- Co1 O3 [Pm-3m]: ML-r2SCAN meta-GGA shear modulus 98 GPa